Estimates, from a fitted model

compound | ML-estimated bulk modulus [gigapascals]
SbCdCoMn: 86
Rb2Ca3O4: 62
NbAlCuO₅: 132
Cr₂VGa₀.₈Si₀.₂: 153
Mn1.8Nb0.2FeSn (F-43m): 106
Ba₂Y₀.₇Ho₀.₃Cu₃O₆.₈₅ (Pmmm, orthorhombic): 112
HfFeMo: 180
TaH: 201
BiSb (Fm-3m): 37.6
ZnMn₃: 98
Zn₄Ta₂O₉: 152
DyP₅: 65
LiBr0.8Cl0.2O3: 30.0
CoTb₂O₄: 148
K0.92Rb0.08O1.87: 23.8
CrRuSb (F4̄3m, cubic): 138
Al₆P: 81
GaHoO₃: 188
Mg₅Al₆SnSe₁₂S₄: 41.7
NiP₂O₆: 81
PdCl (Fm-3m): 43.1
KOs₂Sb₂: 53
SeH: 9.1
K₂ZrO₄: 65
Pr₃TaFe₈: 100
Rb₃NdLi₃BrO₄: 40.2
Si₄Ba₂O: 52
Co₀.₂₈Rh₁.₇₂: 258
Sm₂AlIn₆: 59
In6SiW6O29: 117
Ga2Mo2O: 143
Y5Fe1.8Zn0.2Te2: 64